GdMoB<sub>4</sub> in Pbam, #55 was studied in ML-r2SCANh, where its formation energy from the elements equals -0.66 eV per atom.
Within ML-r2SCAN, FeCoAs<sub>2</sub> in Cm, #8 is found to have a bulk modulus K of 99 GPa.
Cs<sub>2</sub>CaCu<sub>3</sub>F<sub>12</sub> in Cmcm, #63 was studied in ML-r2SCAN, where its intraband plasma frequency equals 1.16 eV.
The Zn_In + In_Zn antisite pair in ZnIn<sub>2</sub>SnO<sub>6</sub> in R3, #146 (charge: 0) was studied in ML-r2SCAN, where its antisite pair formation energy (nearby sites) equals 0.55 eV.
Sn(100) on PdCoO2(01−12) (delafossite structure) was studied in ML-r2SCAN+rVV10 (remark: this method failed a lab check), where its work of separation equals 1.43 J m-2.
a-(TiO<sub>2</sub>)<sub>0.718</sub>(Nb<sub>2</sub>O<sub>5</sub>)<sub>0.173</sub>(La<sub>2</sub>O<sub>3</sub>)<sub>0.109</sub> was studied in ML-r2SCAN+rVV10 (remark: a learned potential made the glass), where its Young's modulus (Y) equals 100 GPa.
BiOCl in P4/nmm, #129 was studied in ML-HSE06, where its predicted bandgap equals 3.64 eV.
Within ML-r2SCAN, the (102) surface of CaIn2GeN4 in I-42m is found to have a valence band maximum below the vacuum level of 4.45 eV.
trigonal BiAl3Te6(10-10) in P-31c was studied in ML-r2SCAN+rVV10, where its valence band maximum below the vacuum level equals 5.57 eV.
Within ML-r2SCAN+rVV10, a-Ge<sub>29</sub>Se<sub>38</sub>S<sub>33</sub> (at.%) (remark: a learned potential made the glass) is found to have a mass density (ρ) of 3.41 g/cm3.
Within ML-r2SCAN, CsBaYGa<sub>5</sub>Pd<sub>3</sub> in Pbcm, #57 is found to have a formation energy from the elements of -0.65 eV per atom.
La5Sb4S in R-3m was studied in ML-r2SCAN, where its formation energy from the elements equals -1.68 eV per atom.
Within ML-r2SCAN, K<sub>2</sub>SnF<sub>4</sub> in Cc, #9 is found to have a formation energy from the elements of -2.76 eV per atom.
FeIn<sub>5</sub>(001) in Cmmm, #65 was studied in ML-RPBE, where its RPBE adsorption energy of C equals 3.62 eV.
YAsP(102) in Pnma, #62 was studied in ML-r2SCAN, where its surface energy σ equals 0.87 J m-2.
c-BN (100) with a PdAs<sub>2</sub> (111) overlayer, fit 2 was studied in ML-r2SCAN+rVV10 (remark: this method failed a lab check), where its work of separation equals 2.05 J m-2.
Within ML-r2SCAN+rVV10, a-Si<sub>45</sub>Te<sub>37</sub>Se<sub>18</sub> (at.%) (remark: a learned potential made the glass) is found to have a Young's modulus (Y) of 24.1 GPa.
Within ML-RPBE, Ra<sub>2</sub>AuP(110) in Fm-3m, #225 is found to have a RPBE adsorption energy of O of -0.28 eV.
Within ML-r2SCAN+rVV10, C<sub>8</sub>H<sub>6</sub>Cl<sub>2</sub>MnP<sub>2</sub> in C2/m, #12 is found to have an electron effective mass m* of 5.3 m₀.
Within ML-r2SCAN, ordered Mg<sub>0.75</sub>Cd<sub>0.25</sub>Se(230) in Pmn2<sub>1</sub>, #31 is found to have a surface energy σ of 0.45 J m-2.
the interface of AlGaSb (Al content 12.5%) with InGaSb (In content 50%), strained to In<sub>0.5</sub>Ga<sub>0.5</sub>Sb (001) was studied in ML-HSE06 + SOC (remark: this method failed a lab check), where its E<sub>c</sub>(In<sub>0.5</sub>Ga<sub>0.5</sub>Sb) - E<sub>c</sub>(Al<sub>0.125</sub>Ga<sub>0.875</sub>Sb) equals -0.11 eV.
ThZr3Au4 in Pmmn was studied in ML-r2SCAN+rVV10, where its intraband plasma frequency equals 3.21 eV.
Th<sub>3</sub>Cr<sub>4</sub>Ge<sub>4</sub>O<sub>2</sub>(107) in I4/mmm, #139 was studied in an ML model of the study of adsorption in HSE06+D4 (starting from r2SCAN's structures), where its H<sub>2</sub>O adsorption energy (HSE06+D4) equals -1.05 eV.
Within ML-r2SCAN, ordered YIn<sub>0.5</sub>Al<sub>2.5</sub> in P4/mmm, #123 is found to have a bulk modulus K of 76 GPa.